1. Se-Si-As glass (23 at.% Si and 5 at.% As, balance Se): ML-r2SCAN+rVV10 (remark: a learned potential made the glass) density 3.60 g/cm³
2. LiGa3Co6O14 in R3c, rhombohedral: ML-r²SCAN electronic permittivity by r2SCAN 6.45
3. largely disordered MoY on amorphous HfO2 with 4.5 O/nm² between them: ML-r²SCAN (remark: a learned potential made the glass; this method failed a lab check) effective work function 3.39 eV
4. Ca2N/SiGe(110): ML-r2SCAN with HSE06 band edges (remark: this method failed a lab check) electron barrier 0.75 eV